crystal; theory; remark; ΔEf [eV/atom]
amorphous 84SiO₂-8TiO₂-8SrO (mol%); ML-r2SCAN; a learned potential made the glass; -2.97
amorphous S94Y6 oxide; ML-r2SCAN; a learned potential made the glass; -2.06